# Approximate values from a learned model for known or invented materials (not first-principles results)

Task: estimate the ML-r2SCAN+rVV10 result for the Pb(111)–ML arsenene interface.
Answer: ideal work of separation (unrelaxed) 0.4 J/m2

Task: estimate the ML-r2SCAN+rVV10 result for monolayer GaS on Pb(100).
Answer: ideal work of separation (unrelaxed) 0.3 J/m2